Surrogate-model predictions for real and hypothetical materials (not calculations):

Formula  Symmetry  System  Functional  Result
SbAs3Te6  Imm2  -  ML-DFT-r2SCAN  bulk modulus B 21 GPa
Ba3SrPb2S6  C2/m  -  ML-r²SCAN+rVV10  hole effective mass 1.2 mₑ
Al₁₂Ge₃Sb₆TeSe₂(01-1) surface  P-1, no. 2  from the bulk band edges  ML-DFT-HSE06  VBM depth below vacuum 5.2 eV
Zr₂TiPd₂  Immm, no. 71  -  ML-DFT-r2SCAN  ħω_p 3.4 eV